Properties predicted by machine learning for possibly hypothetical materials (not first-principles results)

formula & space group & case & method & remark & result \\
\hline
CoMgPtTi & #216 & - & ML-DFT-r2SCAN & - & mean ε2 over 800–2500 nm (interband only, no Drude term) 24 \\
Ag₁₅CuIr₂Mg₉Pt₂ & #42 & - & ML-DFT-r2SCAN & - & reflectance at a wavelength of 633 nm 69 % \\
SrCa2TeN4 & Pmn21 & - & ML-DFT-r2SCAN & - & energy difference between the first and second conduction bands 0.3 eV \\
Ag2CaZrF8 & P-1 & - & ML-DFT-HSE06 & - & total magnetic moment per atom 0.00 μ_B/atom \\
AgS₃Ta & #63 & substitutional Br impurity at the S site (Br_S) & ML-r2SCAN with HSE06 band edges & further charges may be stable & (+/0) thermodynamic transition level below the conduction band edge 0.0 eV \\
AlCl₆NpRb₂ & #225 & - & ML-r2SCAN+rVV10 & - & E(next same-spin CB) − E(lowest CB) 0.0 eV \\
BiPSn & #9 & - & ML-r2SCAN+rVV10 & - & wavelength at the reflectance minimum 571 nm \\
Cmmm Ta5B6(010) on Fm-3m TiN(100) & - & - & ML-r2SCAN+rVV10 & - & shortest nearest-neighbor distance across the interface 2.1 Å \\